Estimated by a model fitted to DFT

estimated r2SCAN+rVV10 run on Fm-3m Ca(110) on R-3 TiNb3O6(10-11) (remark: this method failed a lab check: work of separation) finished: W_sep = 1.9 J m⁻²
estimated r2SCAN+rVV10 run on film of bcc Ta(111) on tetragonal ZnGeP2(110) (remark: this method failed a lab check: work of separation) finished: W_sep = 3.77 J m⁻²
estimated r2SCAN+rVV10 run on film of cubic HfB12(111) on tetragonal FeGa3(111) (remark: this method failed a lab check: work of separation) finished: W_sep = 3.04 J m⁻²
estimated r2SCAN+rVV10 run on film of orthorhombic Nb2B3(010) on rhombohedral As(0001) finished: W_sep = 2.43 J m⁻²
estimated r2SCAN+rVV10 run on film of cubic TiW(100) [bcc (100)] on cubic Ti2C(100) finished: W_sep = 4.81 J m⁻²
estimated r2SCAN+rVV10 run on Pnma LaYO3(001) on R3m GeTe(11-20) finished: W_sep = 1.17 J m⁻²
estimated r2SCAN+rVV10 run on film of orthorhombic KNbO3(010) on tetragonal AlInP2(100) [zincblende (110)] finished: W_sep = 1.48 J m⁻²
estimated r2SCAN+rVV10 run on film of cubic TiRu(100) on tetragonal PtS(110) (remark: this method failed a lab check: work of separation) finished: W_sep = 4.3 J m⁻²
estimated r2SCAN+rVV10 run on MgB2(10−11) (aluminium diboride structure)–Nb(110) interface (remark: this method has passed no lab check, and failed one on pairs that react) finished: W_sep = 3.74 J m⁻²
estimated r2SCAN+rVV10 run on film of hexagonal Co(0001) on tetragonal LiOH(001) (remark: this method failed a lab check: work of separation) finished: W_sep = 0.28 J m⁻²
estimated r2SCAN+rVV10 run on film of MAX-phase Zr2InN(10-10) on tetragonal NbP(103) finished: W_sep = 2.4 J m⁻²
estimated r2SCAN+rVV10 run on film of cubic Pd13Te3(111) on c-BN(111)A (remark: this method failed a lab check: work of separation) finished: W_sep = 2.06 J m⁻²
estimated r2SCAN+rVV10 run on film of cubic TaN(100) on hexagonal NbN(10-10) finished: W_sep = 2.73 J m⁻²
estimated r2SCAN+rVV10 run on P63/mmc Pt2Si3(0001) on R-3m KHoS2(0001) (remark: this method failed a lab check: work of separation) finished: W_sep = 0.51 J m⁻²
estimated r2SCAN+rVV10 run on Pnma Cr3C2(100) on P-421c Pd4Se(110) finished: W_sep = 4.19 J m⁻²
estimated r2SCAN+rVV10 run on film of tetragonal Ba4As2O(001) on pyrochlore Gd2Sn2O7(110) finished: W_sep = 1.22 J m⁻²
estimated r2SCAN+rVV10 run on film of C40 NbGe2(10-11) on rhombohedral InSe(0001) (remark: this method failed a lab check: work of separation) finished: W_sep = 0.44 J m⁻²
estimated r2SCAN+rVV10 run on film of bcc V(110) on monoclinic CuAl(10-1) finished: W_sep = 3.61 J m⁻²
estimated r2SCAN+rVV10 run on Im-3m Ir3Ge7(110) on Fm-3m NaH(100) (remark: this method failed a lab check: work of separation) finished: W_sep = 0.9 J m⁻²
estimated r2SCAN+rVV10 run on film of cubic ThN(100) on tetragonal MnGa(001) finished: W_sep = 2.28 J m⁻²
estimated r2SCAN+rVV10 run on film of fcc Au(110) on tetragonal Pd4S(001) finished: W_sep = 2.72 J m⁻²
estimated r2SCAN+rVV10 run on TiAl-terminated Ti3AlC(111) (antiperovskite structure)–Be(0001) interface (remark: this method has passed no lab check, and failed one on pairs that react) finished: W_sep = 3.79 J m⁻²
estimated r2SCAN+rVV10 run on film of orthorhombic TcP3(100) on ε-ZnO2H2(001) finished: W_sep = 1.25 J m⁻²
estimated r2SCAN+rVV10 run on Pnnm CuSe2(101) on I41/amd ZrSiO4(110) (remark: this method failed a lab check: work of separation) finished: W_sep = 0.3 J m⁻²
estimated r2SCAN+rVV10 run on film of cubic LaRh2(111) on cubic TiIr3(111) finished: W_sep = 3.76 J m⁻²
estimated r2SCAN+rVV10 run on film of bcc V(110) on orthorhombic Zr2Se(010) finished: W_sep = 3.5 J m⁻²
estimated r2SCAN+rVV10 run on P4/nmm InBi(001) on Pnma SrY2O4(001) (remark: this method failed a lab check: work of separation) finished: W_sep = 0.51 J m⁻²
estimated r2SCAN+rVV10 run on film of hexagonal Zr5Si3(10-10) on cubic TaC(100) finished: W_sep = 3.18 J m⁻²
estimated r2SCAN+rVV10 run on film of trigonal CaZn2As2(0001) on trigonal MgCl2(0001) finished: W_sep = 0.2 J m⁻²
estimated r2SCAN+rVV10 run on film of cubic LiZn(111) on antifluorite Li2O(111) (remark: this method failed a lab check: work of separation) finished: W_sep = 0.59 J m⁻²
estimated r2SCAN+rVV10 run on Im-3m K(110) on Pm-3m Sr3SnO(100) finished: W_sep = 0.62 J m⁻²
estimated r2SCAN+rVV10 run on Pm-3m CoAl(100) on P41212 SiO2(101) (remark: this method failed a lab check: work of separation) finished: W_sep = 2.76 J m⁻²